Surrogate-model predictions (not calculations):

With ML-r2SCAN+U, we obtain for triclinic Co4TmMgO7 (P1, #1) a separation of the two highest valence bands in the VBM spin channel of 0.05 eV.